Estimated by a model fitted to DFT

Compound; System; Theory; Remark; Energy of the +1/-1 transition below the conduction band bottom [eV]
α-Al2O3; Hf on Al's site next to In on Al's site; surrogate HSE06; shallow levels aren't counted; 1.7